| crystal | space group | case | theory | remark | transition level above valence band (0/-1) [eV] |
|---|---|---|---|---|---|
| rhombohedral Bi₂Te₃ (bismuth(III) telluride) | R3̄m, No. 166 | Te-site Cl (ClTe) | ML-r2SCAN+rVV10 with HSE06 band edges | further charges may be stable | 0.95 |
| cubic GaSb (gallium(III) antimonide) | F4̄3m, No. 216 | Ga-site Mg (MgGa) | ML-HSE06 | further charges may be stable | 0.01 |
| BaPt2S3 | P41212 | Si on Pt's site | ML-HSE06 | further charges may be stable | 2.03 |
| monoclinic Ba₃P₂Se₈ | P2₁/c, No. 14 | Ba-site Tl (TlBa) | ML-r2SCAN+rVV10 with HSE06 band edges | further charges may be stable | 0.46 |
| cubic Ca₃Si₄P₆ | P2₁3, No. 198 | interstitial P (Pᵢ) | ML-HSE06 | further charges may be stable | 1.08 |
| Cu3MoSe4 | P-43m | Mo vacancy | ML-r2SCAN with HSE06 band edges | further charges may be stable | 0.64 |
| monoclinic C₄H₈N₄ | P2₁/c, No. 14 | H vacancy (VH) | ML-r2SCAN+rVV10 with HSE06 band edges | further charges may be stable | 3.74 |
| orthorhombic SrIn₂O₄ (strontium indium oxide) | Fddd, No. 70 | Sr-on-In antisite defect (SrIn) | ML-r2SCAN+rVV10 with HSE06 band edges | further charges may be stable | 1.18 |
| monoclinic LiAuO₂ | P2₁/c, No. 14 | O vacancy (VO) | ML-r2SCAN with HSE06 band edges | further charges may be stable | 2.40 |
| BeO | P63mc | Sb on O's site | ML-HSE06 | further charges may be stable | 4.90 |
| monoclinic Sr₄Al₂Ge₂S₁₁ | C2, No. 5 | S-site As (AsS) | ML-r2SCAN with HSE06 band edges | further charges may be stable | 1.41 |
| monoclinic Mg₂Si₂AsP₃ | C2, No. 5 | Si-site B (BSi) | ML-r2SCAN with HSE06 band edges | further charges may be stable | 0.28 |
| orthorhombic Sr₂GeO₄ (strontium orthogermanate) | Cmce, No. 64 | Sr-site Li (LiSr) | ML-DD-RSH-CAM | further charges may be stable | 2.01 |
| tetragonal BeZnGe₂As₄ | I4̄, No. 82 | As-site Sn (SnAs) | ML-HSE06 | further charges may be stable | 0.37 |
| cubic Ca₂AuSb | Fm3̄m, No. 225 | Sb-site Pt (PtSb) | ML-r2SCAN+rVV10 with HSE06 band edges | further charges may be stable | 0.00 |
| orthorhombic ordered ZnTe₀.₇₅S₀.₂₅ | Pmn2₁, No. 31 | Te vacancy (VTe) | ML-HSE06 | further charges may be stable | 1.64 |
| Ba2InNbO6 | Fm-3m | Pt on Nb's site | ML-r2SCAN with HSE06 band edges | further charges may be stable | 1.53 |
| tetragonal SrGaAlS₄ | P4/nbm, No. 125 | Sr-site Li (LiSr) | ML-r2SCAN with HSE06 band edges | further charges may be stable | 0.78 |
| orthorhombic BaTmCuS₃ | Pnma, No. 62 | Tm-site N (NTm) | ML-r2SCAN with HSE06 band edges | further charges may be stable; 4f levels left out | 1.08 |
| Ba2ZrGe2O8 | P4bm | interstitial Cu | ML-HSE06 | further charges may be stable | 4.61 |
| orthorhombic CaAgSb | Pnma, No. 62 | H at an interstitial site (Hᵢ) | ML-HSE06 | further charges may be stable | 0.00 |
| YF3 | P63/m | Ir on Y's site | ML-r2SCAN with HSE06 band edges | further charges may be stable | 6.26 |
| monoclinic C₁₆H₂₄Br₄N₂Zn | C2/c, No. 15 | H vacancy (VH) | ML-DD-RSH-CAM | further charges may be stable | 3.91 |
| monoclinic Na₂MgSiSeS₃ | Cm, No. 8 | Si-site Nb (NbSi) | ML-r2SCAN with HSE06 band edges | further charges may be stable | 3.02 |